Estimates, from a fitted model

# ML-estimated band-gap energy [eV]; ML-estimated characteristic Debye temperature [kelvin]; ML-estimated bulk modulus [GPa]; ML-estimated formation enthalpy [eV/at.]
In2CI2, 1.61, 146, 23, -0.03
Cd₀.₉₅₉Ni₀.₀₄₁O, 2.44, 340, 150, -1.3
Sr₀.₀₆Ca₂.₉₄Gd₂Te₆, 1.59, 191, 37, -1.7
O₄PRbZn (Pnma), 6.28, 318, 38, -2.5
Fe₃Ir₅In₁₅O₃₇, 1.46, 386, 180, -1.6
Mn₀.₆Zn₀.₄GeN₂ (Pna2₁), 2.59, 542, 170, -0.39
Cu0.55Ga0.9Ge0.1S2, 2.28, 330, 61, -0.77
K₂MoO₃Se₀.₃S₀.₇, 2.70, 229, 24, -1.9